According to ML-r2SCAN+rVV10, Rb2AgNbSe4 [Fddd] has a c-axis hole effective mass of 6.0 mₑ.
At the ML-r²SCAN level, MgP2 [P43212] shows a c-axis hole effective mass of 1.81 mₑ.
According to ML-r2SCAN+rVV10, Ag2HgSeF2 [Cmc21] has a c-axis hole effective mass of 2.85 mₑ.
At the ML-r2SCAN+rVV10 level, DyHICl [P63mc] shows a c-axis hole effective mass of 3.0 mₑ.
According to ML-r²SCAN, Mg7GaP15 [Pna21] has a c-axis hole effective mass of 1.48 mₑ.
According to ML-r²SCAN, Sb2O5 [Cmmm] has a c-axis hole effective mass of 1.83 mₑ.
At the ML-r2SCAN+rVV10 level, Ca5As2OS [Cmc21] shows a c-axis hole effective mass of 0.91 mₑ.
According to ML-r2SCAN+rVV10, Sr2TeSe [R3m] has a c-axis hole effective mass of 0.95 mₑ.
According to ML-r2SCAN+rVV10, Mg3Ga14Sb8P8 [Fdd2] has a c-axis hole effective mass of 0.92 mₑ.
At the ML-r2SCAN+rVV10 level, Ag2ZnSiSe4 [R-3] shows a c-axis hole effective mass of 1.38 mₑ.
At the ML-r2SCAN+rVV10 level, Na2AgBr4 [Pnma] shows a c-axis hole effective mass of 5.7 mₑ.
At the ML-r²SCAN level, ZnGe3F8 [Cc] shows a c-axis hole effective mass of 3.4 mₑ.
According to ML-r²SCAN, MgHfN2 [R-3m] has a c-axis hole effective mass of 0.93 mₑ.
At the ML-r²SCAN level, Ba3Al2Ge4O14 [R3] shows a c-axis hole effective mass of 6.6 mₑ.
According to ML-r2SCAN+U, AlMnO3 [Pnma] has a c-axis hole effective mass of 3.3 mₑ.
At the ML-r²SCAN level, LiTl2F7 [R-3m] shows a c-axis hole effective mass of 8.4 mₑ.
At the ML-r2SCAN+rVV10 level, K3Nb2S11 [C2/c] shows a c-axis hole effective mass of 6.2 mₑ.
According to ML-r2SCAN+U+rVV10, MnTcF6 [P-31m] has a c-axis hole effective mass of 7.5 mₑ.
According to ML-r²SCAN, KNaO [P4/nmm] has a c-axis hole effective mass of 5.6 mₑ.
According to ML-r²SCAN, Sn(SbO3)2F2 [P21/m] has a c-axis hole effective mass of 4.4 mₑ.
According to ML-r²SCAN, Mg2In3CrS8 [R-3m] has a c-axis hole effective mass of 3.6 mₑ.
At the ML-r²SCAN level, CsNaSnF6 [I-42m] shows a c-axis hole effective mass of 20.2 mₑ.
At the ML-r²SCAN level, La4Mg3Al6Tl2O21 [P2/m] shows a c-axis hole effective mass of 4.0 mₑ.
According to ML-r²SCAN, Zn12TiGe5O24 [P1] has a c-axis hole effective mass of 6.0 mₑ.